Values estimated by a neural network for possibly hypothetical materials (not first-principles results)

When amorphous La54W42Ge4 oxide is calculated with ML-r2SCAN (remark: a learned potential made the glass), the static dielectric constant is 16.4. When BaCa3S4 in P63/mmc is calculated with ML-r2SCAN+rVV10 (remark: without LO-TO splitting), the highest phonon wavenumber at q = 0 (without LO–TO splitting) is 325 cm⁻¹. We ran ML-r2SCAN on ZnCuSb in R3m and found that its ΔE_f is 0.04 eV/atom. When β-AlIn0.25Ga0.75O3/β-In0.5Ga1.5O3 on β-Al0.75In0.5Ga0.75O3(001) is calculated with an ML model of a dielectric-dependent hybrid + spin-orbit coupling (remark: this method failed a lab check), the electron barrier from the first layer into the second layer is -0.78 eV. We ran ML-r2SCAN on monoclinic aluminum indium tin phosphide AlInSn₂P₂ in P2₁/c (remark: without LO-TO splitting) and found that its highest phonon wavenumber at q = 0 (without LO–TO splitting) is 406 cm⁻¹. When trigonal FeNbO₂F₄ in P3m1 is calculated with ML-r2SCAN+U, the effective mass of electrons is 17.3 m₀. When the cubic intermetallic TiCu₃ (110) surface in Pm3̄m is calculated with an ML model of the study of adsorption in HSE06+D4 (starting from r2SCAN's structures), the energy change on nitrogen adsorption using the HSE06 hybrid functional with Grimme's D4 dispersion is -2.01 eV. We ran ML-RPBE on the hexagonal Si₄GaC₃ (101̄0) surface in P6₃/mmc and found that its ΔE_CO* (RPBE) is -0.86 eV. When Cd(0001) on ScPO4(100) (zircon structure) is calculated with ML-r2SCAN+rVV10 with HSE06 band edges, the electron Schottky barrier is 1.57 eV. When a pair of In_Lu and Lu_In antisite defects in cubic indium lutetium sulfide InLu₄S₈ in Fm3̄m (charge: 0) is calculated with ML-r2SCAN, the defect formation energy E_form of a closely spaced antisite pair is 0.83 eV. When amorphous In₇Si₆Se₆₃S₂₄ is calculated with ML-r2SCAN+rVV10 (remark: a learned potential made the glass), the mass density (ρ) is 3.78 g/cc. We ran an ML model of a dielectric-dependent hybrid + spin-orbit coupling on the calcium titanate/sodium tantalate interface, (001) orientation, at the in-plane lattice constant of KTaO₃ (remark: this method failed a lab check) and found that its hole barrier from the first layer into the second layer is 0.25 eV.